Estimated by a model fitted to DFT

crystal, space group, case, functional, result
BeO, P63mc, "Pd migration by the interstitial mechanism, wurtzite, charge +1", ML-predicted r2SCAN, rate-limiting migration barrier 1.11 eV
Si, -, "Br on Si moving with a neighbouring V_Si in charge state 0, diamond-cubic", ML-predicted r2SCAN, activation energy for migration 1.79 eV
CoSi2, Fm-3m, "Hf_Si–V_Si pair, fluorite-type", surrogate r2SCAN, hopping barrier for long-range diffusion 2.23 eV
Ni, -, "vacancy-mediated S_Ni (V_Ni partner), fcc", ML-estimated r2SCAN, long-range migration barrier 1.12 eV
AlN, P63mc, "interstitial Mn diffusion, wurtzite, charge 0", ML-predicted r2SCAN, migration barrier 1.18 eV
bcc Nb, -, Nb-site P with an adjacent Nb vacancy, ML-predicted r2SCAN, migration barrier 1.06 eV
zinc-blende BAs, -, Br in interstitial configuration carrying total charge -1, ML-estimated HSE06, migration barrier 1.58 eV
SiO2, P3221, "0 state of N substituting O and migrating via a O vacancy, α-quartz", ML-predicted HSE06, migration enthalpy 4.65 eV
C54 TiSi2, -, substitutional Zr on the Si sublattice diffusing with a Si vacancy, surrogate r2SCAN, kinetic barrier to long-range diffusion 1.73 eV
ZrO2, P21/c, "Ti(i), q = 0, monoclinic", surrogate r2SCAN, migration energy 2.6 eV
AlAs, F-43m, "0 state of Te in interstitial configuration, zinc-blende", ML-HSE06, migration barrier 1.18 eV
SiC, -, "Ti_C-V_C pair, q = -2, 3C", estimated r2SCAN, migration barrier 4.5 eV